## P-4m2 AlGaAs2(100) [zincblende (110)] on R-3c Al2O3(01-12), fit 3
ML-r2SCAN+rVV10 results
interface dipole barrier: 1.32 eV

## rhombohedral TlBiS<sub>2</sub>(0001) with a trigonal MgO<sub>2</sub>H<sub>2</sub>(0001) overlayer
ML-r2SCAN+rVV10 results
interface dipole barrier: -1.19 eV

## Pmn21 Cu2MgSiSe4(010) on P63mc GaN(10-10)
ML-r2SCAN+rVV10 results
interface dipole barrier: 0.11 eV

## P63/mmc V2GaC(0001) on P-4m2 Si3Ge(110) [diamond structure (100)]
ML-r2SCAN+rVV10 results
interface dipole barrier: 0.27 eV

## monoclinic La<sub>2</sub>Si<sub>2</sub>O<sub>7</sub>(011) with a tetragonal CuGaS<sub>2</sub>(110) overlayer
ML-r2SCAN+rVV10 results
interface dipole barrier: 2.67 eV

## rosiaite-type PbSb<sub>2</sub>O<sub>6</sub>(11-20) with a fcc Pt(100) overlayer, coincidence cell 3
ML-r2SCAN+rVV10 results
interface dipole barrier: 0.07 eV

## tetragonal AgAlS<sub>2</sub>(110) with a rhombohedral CuInO<sub>2</sub>(01-12) overlayer
ML-r2SCAN+rVV10 results
interface dipole barrier: -1.12 eV

## orthorhombic Ta<sub>3</sub>N<sub>5</sub>(110) with a cubic HfO<sub>2</sub>(110) overlayer
ML-r2SCAN+rVV10 results
interface dipole barrier: -1.28 eV

## cubic Rb<sub>2</sub>O(111) with a CsCl-type TbZn(111) overlayer, coincidence cell 2
ML-r2SCAN+rVV10 results
interface dipole barrier: 2.91 eV

## α-GaGeTe(0001) with an orthorhombic YGe(010) overlayer
ML-r2SCAN+rVV10 results
interface dipole barrier: -1.30 eV

## trigonal SrMg<sub>2</sub>Bi<sub>2</sub>(0001) with a hexagonal SrTa<sub>4</sub>O<sub>11</sub>(10-12) overlayer
ML-r2SCAN+rVV10 results
interface dipole barrier: -0.11 eV

## tetragonal Ag<sub>2</sub>BaGeS<sub>4</sub>(001) with a cubic ScAl<sub>3</sub>(100) overlayer
ML-r2SCAN+rVV10 results
interface dipole barrier: -0.46 eV

## cubic KCl(100) with a tetragonal CoGa<sub>3</sub>(001) overlayer
ML-r2SCAN+rVV10 results
interface dipole barrier: 1.48 eV

## rhombohedral KSmS<sub>2</sub>(10-14) with a D88 Ti<sub>5</sub>Si<sub>3</sub>(10-10) overlayer
ML-r2SCAN+rVV10 results
interface dipole barrier: 1.08 eV

## zinc-blende ZnTe(110) with a tetragonal Ta<sub>5</sub>Si<sub>3</sub>(110) overlayer
ML-r2SCAN+rVV10 results
interface dipole barrier: -0.11 eV

## tetragonal SrWO<sub>4</sub>(112) with a 4H-CdBr<sub>2</sub>(0001) [4H polytype] overlayer
ML-r2SCAN+rVV10 results
interface dipole barrier: -0.22 eV